Properties predicted by machine learning for known or invented materials (not first-principles results):

bcc Cr, dilute solid solution of indium / ML-DFT-r2SCAN / solution enthalpy referenced to the pure solute element: 1.23 eV
C [P63/mmc], dilute Au solute / ML-r2SCAN+rVV10 / solution enthalpy referenced to the pure solute element: 7.25 eV
face-centered cubic Pt, dilute solid solution of aluminum / ML-DFT-r2SCAN / solution enthalpy referenced to the pure solute element: -2.96 eV
Ir [Fm-3m], dilute solid solution of strontium / ML-DFT-r2SCAN / solution enthalpy referenced to the pure solute element: 3.53 eV